crystal	space group	case	functional	remark	result
HoPtF7	P21/c	-	ML-DFT (r2SCAN)	-	hole effective mass m_p* 9.8 m0
ScIr2 deposited on AlP(001)	-	-	ML-r2SCAN with HSE06 band edges	this method failed a lab check	Φ_Bn 0.48 eV
W3Mg on a-Al2O3	-	-	ML-DFT (r2SCAN)	a learned potential made the glass; this method failed a lab check	EWF 3.48 eV
BiLaO4	C2/c	Fe_Bi	ML-r2SCAN with HSE06 band edges	further charges may be stable	(-/0) CTL above the VBM 2.06 eV